compound & symmetry & system & functional & remark & result \\
\hline
β-Al$_{1.25}$In$_{0.25}$Ga$_{0.5}$O$_{3}$–β-Al$_{1.25}$In$_{0.5}$Ga$_{0.25}$O$_{3}$ heterointerface, (010) orientation, at the in-plane lattice constant of β-In$_{0.25}$Ga$_{1.75}$O$_{3}$ & - & - & an ML model of a dielectric-dependent hybrid with spin–orbit coupling & this method failed a lab check & conduction band step from β-Al$_{1.25}$In$_{0.25}$Ga$_{0.5}$O$_{3}$ to β-Al$_{1.25}$In$_{0.5}$Ga$_{0.25}$O$_{3}$ -0.28 eV \\
amorphous Nb–Si–La–O (20 at.% Nb, 8.2 at.% Si, 2.1 at.% La and 69.7 at.% O) & - & - & ML-r2SCAN+rVV10 & a learned potential made the glass & formation energy E$_{f}$ -2.94 eV/atom \\
Pd with Ba in solid solution (650 K) & - & - & ML-r²SCAN & - & GB segregation free energy -1.42 eV \\
Al$_{0.0625}$Ga$_{0.9375}$As$_{0.0625}$Sb$_{0.9375}$–InAlSb (In content 50%) heterointerface, (001) orientation, at the in-plane lattice constant of InP & - & - & ML-HSE06 with spin–orbit coupling & this method failed a lab check & valence band step from In$_{0.5}$Al$_{0.5}$Sb to Al$_{0.0625}$Ga$_{0.9375}$As$_{0.0625}$Sb$_{0.9375}$ 0.01 eV \\
Hf3AuS & Cmcm & - & ML-r²SCAN & - & electron-phonon resistivity at 300 K 76 μΩ cm \\
La$_{2}$PdPt$_{3}$P$_{4}$(112) slab & P$\bar{4}$m2, No. 115 & - & ML-RPBE & - & energy of hydrogen adsorption with the revised Perdew–Burke–Ernzerhof (RPBE) functional -0.16 eV \\
AgLiGe4O9 & Pca21 & - & ML-r²SCAN & - & electron effective mass m* 0.41 m_0 \\
amorphous FeTaSiP (atomic ratio Fe:Ta:Si:P = 78:11:5:6) & - & - & ML-r²SCAN & a learned potential made the glass; the modulus is about 15% above a fully relaxed glass's & E-modulus 151 GPa \\
PW$_{2}$Se$_{4}$ & F222, No. 22 & - & ML-r2SCAN+rVV10 & - & predicted band gap 0.00 eV \\
InGaAs (In content 6.25%)–In$_{0.375}$Al$_{0.625}$As$_{0.4375}$P$_{0.5625}$ heterointerface, (001) orientation, at the in-plane lattice constant of GaSb & - & - & ML-HSE06 with spin–orbit coupling & this method failed a lab check & valence band step from In$_{0.375}$Al$_{0.625}$As$_{0.4375}$P$_{0.5625}$ to In$_{0.0625}$Ga$_{0.9375}$As 0.53 eV \\
RuAl(110) on SrHfO3(001) (orthorhombic perovskite structure) & - & - & ML-r2SCAN+rVV10 & this method failed a lab check & work of separation 1.57 J m-2 \\
Cu3Se2O8(OH)2 & P41 & (100) surface & ML-r2SCAN+U & - & specific surface energy 0.48 J m-2 \\